Estimates, from a fitted model

For each compound: ML-estimated bandgap [eV]; ML-estimated formation enthalpy [eV/at.]
NaTb₄AlO₈ | 5.3 -3.58
In₀.₄Ga₁.₆HgTe₄ | 1.2 -0.38
Ba₂Y₆Er₄O₁₇ | 5.3 -3.80
Ba0.2Ni1.8TeMoO7 | 2.9 -1.58
La0.5Y0.5H3 | 2.3 -0.62
Ba₂Na₂Tl₂Re₆O₂₇ | 3.1 -1.88
EuHfS₃ | 1.2 -2.09
Cd₃AsSe₄I | 2.1 -0.49
ZnGa1.4Al0.6Se4 | 2.7 -0.88
Li₀.₄K₀.₆AlI₄O₁₂ | 4.3 -0.93
Sn₀.₁Ge₀.₉S (space group Pnma) | 1.5 -0.36
Cu4.75Mg0.25O8 | 0.8 -0.65
TlSb(AsS₃)₂ | 1.9 -0.24
In₀.₄Ga₁.₆S₃ | 3.1 -0.94
CsYCdO₃ | 3.8 -2.44
Sb0.9Bi0.1OsSe | 0.55 -0.24
Pb0.57Sn0.43Se | 0.12 -0.47
Mg₂Fe₄Bi₂O₁₁ | 1.9 -1.86
Tl2TiCu2S4 | 1.6 -0.74
SrCe2ZnS5 | 2.3 -2.15
BaTi₂S₀.₅O₄.₅ | 2.4 -3.26
Nd₄GaBiS₉ | 2.0 -1.77
Ba₂Ca₂As₂O | 1.3 -1.85
Rb₃Cd₂In₃S₈ | 2.9 -1.05
AgSb₃F₁₀ | 4.2 -2.19
Mg2Si0.3Ge0.7 (space group Fm-3m) | 0.71 -0.33
GaAgTe₆P₂ | 0.9 -0.13
K₁.₅₄Cu₁.₁₇Ti₆.₈₃O₁₆ | 2.2 -2.97
Ba₄Bi₃Se₈Br | 1.0 -1.38
CsPrTe₂ | 2.3 -1.63
Fe3C10FO9 (space group P-1) | 3.2 -0.78
Cu₀.₁Au₀.₉I | 2.2 -0.06